ML-r2SCAN+rVV10 with HSE06 band edges gives Fm-3m RbH(110) on P-3m1 CaZn2P2(10-11) a ΔE$_{v}$ (RbH relative to CaZn$_{2}$P$_{2}$) of -2.39 eV.

ML-r2SCAN+rVV10 with HSE06 band edges gives Fm-3m SrSe(100) on R-3m Ba3As2O8(0001) a ΔE$_{v}$ (SrSe relative to Ba$_{3}$As$_{2}$O$_{8}$) of 2.79 eV.

ML-r2SCAN+rVV10 with HSE06 band edges predicts that GdAlO$_{3}$(100) on a BaCu$_{2}$Se$_{2}$(101) substrate (remark: 4f levels left out) has a ΔE$_{v}$ (GdAlO$_{3}$ relative to BaCu$_{2}$Se$_{2}$) of -3.16 eV.

ML-r2SCAN+rVV10 with HSE06 band edges predicts that IrF$_{3}$(01-12) on an AlF$_{3}$(01-12) substrate has a ΔE$_{v}$ (IrF$_{3}$ relative to AlF$_{3}$) of 4.59 eV.